Compound, Space group, Case, Method, Remark, Result
"SrZr0.75Sn0.25O3/CaSnO3, coherently strained to (001)-oriented SrZr0.75Sn0.25O3", -, -, an ML model of a dielectric-dependent hybrid+SOC, this method failed a lab check, ΔEc (second layer relative to the first layer) -2.02 eV
Ag5Rb10Cl16F24, P1, -, ML-r²SCAN, -, predicted band-gap energy 0.37 eV
MnMo3H6Br8N5, P21/m, -, ML-r²SCAN, without LO-TO splitting, highest-frequency Γ mode without LO–TO splitting 3509 cm⁻¹
rhenium disilicide (ReSi2), I4/mcm, "neutral Si vacancy (V_Si), Si-rich growth conditions", ML-r²SCAN, -, formation energy 1.35 eV
YMg (100) on top of CaMg2Sb2 (0001), -, -, ML-r2SCAN+rVV10, this method failed a lab check, W_sep 1.49 J m-2
amorphous Si88Ti12 oxide, -, -, ML-r2SCAN with HSE06's shift, a learned potential made the glass; this method failed a lab check, predicted optical gap E_opt from Tauc extrapolation 5.16 eV
AlSc2Ge2, P4/mbm, -, ML-r²SCAN, -, formation energy per atom -0.72 eV atom⁻¹
In5IrTb(112) slab, P4/mmm, -, ML-r²SCAN, -, WF 4.21 eV
SrAgP (0001) on a SiO2 (101) [P4_12_12] substrate, -, -, ML-r2SCAN+rVV10 with HSE06 band edges, -, ΔEv (film relative to the substrate) 5.20 eV
Zn in W at 650 K, -, -, ML-r²SCAN, -, GB segregation free energy -0.91 eV
barium selenide (BaSe), Fm-3m, "As incorporated on the Se sublattice (As_Se), at the chemical potential limit most favorable to the defect", ML-r2SCAN+rVV10 with HSE06 band edges, further charges may be stable, formation energy (EF = Eg/2) 0.90 eV
"β-Al0.5In0.25Ga1.25O3/β-Al1.5Ga0.5O3, coherently strained to (001)-oriented β-Al1.25Ga0.75O3", -, -, an ML model of a dielectric-dependent hybrid+SOC, this method failed a lab check, ΔEc (second layer relative to the first layer) 1.27 eV
Tl4KF5, I4/m, -, ML-r²SCAN, -, electron effective mass m* 0.51 m0
CrPS, P2_1/c, F incorporated on the S sublattice (F_S), ML-HSE, further charges may be stable, (+1/0) CTL above the VBM 0.75 eV
amorphous Se46Ge29As25, -, -, ML-r2SCAN+rVV10, a learned potential made the glass, elastic modulus 23.4 GPa
GaPtZn(11-24) slab, P6_3/mmc, -, ML-r²SCAN, -, specific surface energy 1.02 J m-2